According to ML-r²SCAN, Rh4AgGa5 [P4/mmm] has a B<sub>0</sub> of 173 GPa.
According to ML-r²SCAN, NdBN2 [P-1] (at 300 K) has a phonon thermal conductivity of the isotopically pure crystal of 4.7 W/(m K).